Calculated results with some random noise added

compound  system  method  remark  result
Au  vacancy-mediated Ni_Au (V_Au partner), fcc  approximate r2SCAN  2 of the search's elastic bands or relaxations gave no result, which could hide a lower path  migration barrier (in all three dimensions) 0.52 eV
bulk hexagonal BN  B monovacancy immediately neighbouring a vacancy on the N sublattice  approximate HSE06  the host may rearrange around v_B–v_N(-2)  thermodynamic charge transition level (-1/-2) from the valence band 3.94 eV